Learned estimates of DFT results for real and hypothetical materials:

formula; space group; method; LSPR quality factor −ε′/ε″ (λ = 633 nm)
Zn3In32CuNi8; P-3m1, trigonal; ML-r2SCAN; 0.8
CrNi3; I4/mmm, tetragonal; ML-r2SCAN; 0.2
Cs3AlZn2Cu3Au2; P4mm; ML-r2SCAN; 0.6
W6IrC; Pm-3, cubic; ML-r2SCAN; 0.1